Within ML-r²SCAN+rVV10, amorphous Ge–As–Te–Se (21 at.% Ge, 41 at.% As, 4 at.% Te and 34 at.% Se) (remark: a learned potential made the glass) is found to have a formation energy of 0.0 eV/atom.